ML-r2SCAN predicts that the RhIn/O-terminated diamond(100) interface has an areal energy density of the interface of -1.6 J m⁻².

ML-r2SCAN predicts that the Zr$_{3}$Si$_{2}$/β-Ga$_{2}$O$_{3}$(100) interface has an areal energy density of the interface of -2.4 J m⁻².